a-Ga31Ge13Te56; ML-r2SCAN (remark: a learned potential made the glass); static dielectric constant: 17.7